Estimated by a model fitted to DFT

Si substituting for N adjacent to Be substituting for B in h-boron nitride (P63/mmc, no. 194) was studied in ML-estimated HSE06 hybrid DFT (remark: shallow levels aren't counted), where its transition level above valence band (+1/0) equals 2.24 eV.